Provenance: each value below was estimated by a machine-learned model emulating the named method, and none was calculated or measured. Some random noise has been added.

For the Te_Si substitutional defect at the Pt2Si/SiGe(001) interface (remark: an idealized interface), the segregation energy per dopant atom expected from ML-r2SCAN is -0.5 eV.
Q: What is the ML-HSE06 binding energy (neutral pair relative to its separate neutral parts, positive if bound) for interstitial Au next to W at an interstitial site in SrTiO3 (I4/mcm)? A: about 2.4 eV.
For the total binding energy (neutral cluster relative to all its separate neutral parts, positive if bound) of the Mg2V cluster in Si, ML-HSE06 yields 4.1 eV.
With the ML-HSE06 functional, the neutral-pair binding energy for F at an interstitial site in the first coordination shell of a single Cu atom replacing Hf in HfO2 (P21/c) works out to 0.8 eV.
Within ML-HSE06, the interstitial trapping energy (energy before capture minus energy after, neutral charge states throughout) for the vanadium interstitial added to a vacant site bordered by three Si in substitutional positions in Ge comes to about 4.3 eV.
The best-site segregation energy that ML-r2SCAN assigns to In on the Si sublattice in the interfacial region of Re (hcp)/SiGe(110) (remark: an idealized interface) is -1.0 eV.
[ML-HSE06] The interstitial trapping energy for the vacancy-dopant cluster Sb2V in silicon after capturing an extra Fe atom between lattice sites (remark: all defects neutral) is 2.8 eV.
Our ML-r2SCAN estimate of the energy of segregation (dopant at the optimal interface site minus dopant in the semiconductor) for Te at a site normally held by Si at the boundary between Si(111) and a film of NbNi3 (remark: an idealized interface) is -1.0 eV.
Density functional theory with ML-r2SCAN+rVV10 puts the work of separation (relaxed, with the impurity staying on whichever surface gives the lower energy) for Si-ended X1 oxyorthosilicate-type La2SiO5(010) covered first with a sheet density of 4.8e14 O atoms per cm² and then with Rh(111) (remark: this method failed a lab check: a work of adhesion's change between two substrates) at about 1.14 J/m².
Within ML-r2SCAN, the segregation energy per dopant atom for LaGe (relaxed from COD 7222537) on Ge(001) with the Zn-on-Ge substitution at the interface (remark: an idealized interface) comes to -1.4 eV.
As for B at an interstitial site at the boundary between Si(110) and a film of VGe2 (remark: an idealized interface), the energy of segregation (dopant at the optimal interface site minus dopant in the semiconductor) with ML-r2SCAN comes out at -3.8 eV.
Estimated defect binding energy (pair and separate parts all uncharged, positive means bound) for the Si_O substitutional defect as a nearest neighbour of a single F atom replacing O in ZrO2 (ML-HSE06): 1.7 eV.
This section concerns the Cu_i defect sitting between the Y film and the Ge(111) surface (remark: an idealized interface), whose energy of segregation (dopant at the optimal interface site minus dopant in the semiconductor) in ML-r2SCAN is -2.39 eV.
For Se on the Si sublattice at the boundary between Si(001) and a film of amorphous La2O3 (remark: an idealized interface; a learned potential made the glass), ML-r2SCAN gives the interfacial segregation energy (energy at the preferred interface site, taking the semiconductor interior as zero) as -0.82 eV.
Using ML-r2SCAN, we find that the bulk-to-interface segregation energy for the Au_i defect at the plane of contact between TaNi2Ga and Si(110) (remark: an idealized interface) is -3.1 eV.
Note that the ML-HSE06 neutral binding energy (referenced to the two isolated neutral defects, positive if pairing is favoured) for a pair of adjacent defects in TiO2 (P42/mnm) comprising substitutional H on the O site and Mo substituting for Ti is -0.1 eV.
